Learned estimates of DFT results for real and hypothetical materials:

Rb2KTlH6 [P21/c] by ML-r2SCAN+rVV10 => gap to the next-higher conduction band 0.2 eV
BeZr2O5 [P2_1/c] by ML-DFT (r2SCAN) => gap to the next-higher conduction band 0.0 eV